Estimates only: a machine-learned model predicted what each named method would give, and no value below is a calculation or measurement. Some random noise has been added.

For a system consisting of the Zn_Si substitutional defect adjacent to the Cu-on-Si substitution in Si (Fd-3m) (remark: all defects neutral), the estimated HSE06 defect-defect binding energy is 0.9 eV.
The estimated r2SCAN+rVV10 value of the relaxed adhesion energy (work per area to split the interface, minimized over which surface keeps the impurity) for the Ag(001)/C40-type TaSi2(0001) interface with F at a dose of 1.4e15 cm^-2 (remark: this method has passed no lab check, and failed one on pairs that react) is 1.2 J/m2.
In estimated r2SCAN, the bulk-to-interface transfer energy (dopant energy at the best interface site minus that in the semiconductor) associated with the Zr interstitial at the interface between Lu and SiGe(001) (remark: an idealized interface) is -1.6 eV.
For a defect pair in monolayer MoS2 with substitutional Si on the Mo site next to a vacancy on the Mo sublattice (remark: all defects neutral), the defect-pair binding energy expected from estimated HSE06 is about 1.49 eV.
[estimated HSE06] The binding energy (drop in energy from two distant neutral defects to one neutral pair) for a defect pair in bixbyite In2O3 with interstitial O next to Pd occupying one In site is about 0.1 eV.
We consider Pd on the Si sublattice and H at a site normally held by C side by side in 4H-SiC, for which the estimated HSE06 pair binding strength (energy by which the neutral pair lies below its separate neutral constituents) is 3.6 eV.
We report the estimated HSE06 pair binding energy (neutral charge states, negative if unbound) for Hf0.5Zr0.5O2 in hafnia's polar orthorhombic form, with Hf and Zr in alternate (001) planes with a single Pd atom replacing Hf sitting right next to substitutional In on the Hf site as 0.8 eV.
Applied to a cluster of four Mg substituted next to a vacancy in silicon, estimated HSE06 gives the total complex binding energy (summed formation energies of the neutral constituents minus that of the neutral cluster) as about 5.8 eV.
The estimated HSE06 result for the binding energy (drop in energy from two distant neutral defects to one neutral pair) of Bi occupying one S site and an extra F atom on the monolayer on neighbouring sites in monolayer MoS2 is 2.0 eV.
